Estimates for ideal, clean interfaces

Q: What does surrogate r²SCAN+rVV10 give for Cmce Ga(100) on top of Pbcn W2C(010)?
A: The work per unit area to separate the interface into two free surfaces is 3.45 J/m^2.

Task: estimate the surrogate r²SCAN+rVV10 result for Pm-3m TmIn3(110) on Fm-3m Ag(110).
Answer: work per unit area to separate the interface into two free surfaces 1.88 J/m^2

Q: What does surrogate r²SCAN+rVV10 give for Fd-3m YRh2(100) on top of I4/mcm Zr2Si(101)?
A: The work per unit area to separate the interface into two free surfaces is 4.23 J/m^2.

Q: What does surrogate r²SCAN+rVV10 give for Pm-3m Ti3AlN(100) on top of P21/c Ag2SiS3(001) (remark: this method failed a lab check: work of separation)?
A: The work per unit area to separate the interface into two free surfaces is 1.58 J/m^2.

Q: What does surrogate r²SCAN+rVV10 give for R-3m CaCN2(11-20) on top of Pnma CaSnO3(010)?
A: The work per unit area to separate the interface into two free surfaces is 1.28 J/m^2.

Q: What does surrogate r²SCAN+rVV10 give for P4/nmm LaOBr(001) on top of Fddd InOF(101)?
A: The work per unit area to separate the interface into two free surfaces is 0.47 J/m^2.

Task: estimate the surrogate r²SCAN+rVV10 result for P-62m Pd2Ge(11-21) on P3121 Te(10-10) (remark: this method failed a lab check: work of separation).
Answer: work per unit area to separate the interface into two free surfaces 1.06 J/m^2

Q: What does surrogate r²SCAN+rVV10 give for P21212 Pd7Se4(110) on top of P63/mmc LiO(0001) (remark: this method failed a lab check: work of separation)?
A: The work per unit area to separate the interface into two free surfaces is 1.08 J/m^2.

Task: estimate the surrogate r²SCAN+rVV10 result for Pbam Pb3O4(110) on top of P-3m1 La2O2S(0001).
Answer: work per unit area to separate the interface into two free surfaces 0.6 J/m^2

Q: What does surrogate r²SCAN+rVV10 give for Fd-3m HfMo2(111) on top of P6222 NbSi2(0001)?
A: The work per unit area to separate the interface into two free surfaces is 5.08 J/m^2.

Q: What does surrogate r²SCAN+rVV10 give for MnP-structured IrSi(011) covered by TiN(001) (remark: this method has passed no lab check, and failed one on pairs that react)?
A: The reversible work per unit area to separate the interface into two free surfaces is 2.09 J/m^2.

Task: estimate the surrogate r²SCAN+rVV10 result for P63/mmc Ta2AlC(0001) on Pbam Ru5Si3(100).
Answer: work per unit area to separate the interface into two free surfaces 5.57 J/m^2

Task: estimate the surrogate r²SCAN+rVV10 result for Fm-3m SrSe(100) on top of Fm-3m RbCl(110).
Answer: work per unit area to separate the interface into two free surfaces 0.34 J/m^2

Q: What does surrogate r²SCAN+rVV10 give for Pna21 ZnSiN2(120) on top of R-3m LiRhO2(0001)?
A: The work per unit area to separate the interface into two free surfaces is 1.31 J/m^2.

Task: estimate the surrogate r²SCAN+rVV10 result for P6/mmm YSi2(11-20) on top of I41/amd TbPO4(100) (remark: this method failed a lab check: work of separation).
Answer: work per unit area to separate the interface into two free surfaces 0.69 J/m^2

Task: estimate the surrogate r²SCAN+rVV10 result for P3121 AlPO4(10-10) on top of R-3 MnTiO3(01-12).
Answer: work per unit area to separate the interface into two free surfaces 1.33 J/m^2

Q: What does surrogate r²SCAN+rVV10 give for Fm-3m Pd(111) on top of Immm CsS(010) (remark: this method failed a lab check: work of separation)?
A: The work per unit area to separate the interface into two free surfaces is 1.33 J/m^2.

Task: estimate the surrogate r²SCAN+rVV10 result for Ta-terminated TaN(10−12) (tungsten carbide type) covered by Ca(111) (remark: this method has passed no lab check, and failed one on pairs that react).
Answer: reversible work per unit area to separate the interface into two free surfaces 2.11 J/m^2

Q: What does surrogate r²SCAN+rVV10 give for Pm-3m Ni3Si(111) on top of P63/mmc V2AlC(0001)?
A: The work per unit area to separate the interface into two free surfaces is 5.45 J/m^2.

Task: estimate the surrogate r²SCAN+rVV10 result for P-6m2 TaN(10-10) on top of Pm-3m NbIr3(110).
Answer: work per unit area to separate the interface into two free surfaces 3.28 J/m^2

Task: estimate the surrogate r²SCAN+rVV10 result for Pm-3m TmAu(110) on top of I-42d SiO2(110) (remark: this method failed a lab check: work of separation).
Answer: work per unit area to separate the interface into two free surfaces 2.43 J/m^2

Task: estimate the surrogate r²SCAN+rVV10 result for P63/mmc Pt2B(0001) on top of Immm RbO(011) (remark: this method failed a lab check: work of separation).
Answer: work per unit area to separate the interface into two free surfaces 0.81 J/m^2

Q: What does surrogate r²SCAN+rVV10 give for Cmcm HfTe5(010) on top of I222 Ag2BaSnS4(010) (remark: this method failed a lab check: work of separation)?
A: The work per unit area to separate the interface into two free surfaces is 0.23 J/m^2.

Q: What does surrogate r²SCAN+rVV10 give for P21/m TaSe3(10-2) on P6/mmm YSi2(11-20)?
A: The work per unit area to separate the interface into two free surfaces is 0.76 J/m^2.